According to ML-r2SCAN, TiP4O12 (space group P-1) has a reflectance below the gap of 0.0679. At the ML-HSE06 level, Ag₂O₄SiZn (space group Pmn2₁, orthorhombic) shows a reflectance below the gap of 0.097. At the ML-r2SCAN level, Ag₂Ba₃Cl₄O₇V₂ (space group C2/m, monoclinic) shows a reflectance below the gap of 0.102. At the ML-HSE06 level, CaO₂ (space group I4/mmm, tetragonal) shows a reflectance below the gap of 0.072.